Learned estimates of DFT results for real and hypothetical materials (not calculations).

## PtAs2(100)/Sc2Si2O7(010) heterostructure
ML-r2SCAN+rVV10 with HSE06 band edges results
valence offset (film less substrate): 3.06 eV

## Cu2O(110)/Ge(100) heterostructure, lattice match 2
ML-r2SCAN+rVV10 with HSE06 band edges results
valence offset (film less substrate): -1.12 eV